# Machine-learning estimates for known or invented materials

We ran ML-r2SCAN+rVV10 on the Pt3 Zr1(021) surface in Pmmn and found that its surface energy is 2.37 J/m². When the (100) surface of CsPaO3 in Pm-3m is calculated with ML-r²SCAN, the surface energy is 0.76 J/m². We ran ML-r2SCAN+rVV10 on the Bi1 I3 Pb1 Se1(113) surface in P-4m2 and found that its surface energy is 0.24 J/m². When the (110) surface of ThNi2Si2 in Pnma is calculated with ML-r²SCAN, the surface energy is 1.71 J/m². When the (100) surface of Zr9Ta3Nb5N7 in Pm-3m is calculated with ML-r²SCAN, the surface energy is 1.97 J/m². When the ordered K0.5Rb0.5PN2(100) surface in C2/c is calculated with ML-r2SCAN+rVV10, the surface energy is 0.68 J/m². We ran ML-r2SCAN+rVV10 on the Sc5 Se5 Si1(20-1) surface in C2/m and found that its surface energy is 0.73 J/m². We ran ML-r²SCAN on the Br32 Cd7 In16 Sr1(22-1) surface in C2/m and found that its surface energy is 0.11 J/m². We ran ML-r²SCAN on the Er1 Pd1 Tl1(10-12) surface in P-62m and found that its surface energy is 1.08 J/m². When the ordered FeTe0.8Se0.2(001) surface in I4/mmm is calculated with ML-r2SCAN+rVV10, the surface energy is 0.20 J/m². When the (001) surface of HfGa in Cmcm is calculated with ML-r²SCAN, the surface energy is 2.00 J/m². When the C16H13FN2O6(101) surface in P21 is calculated with ML-r2SCAN+rVV10, the surface energy is 0.14 J/m².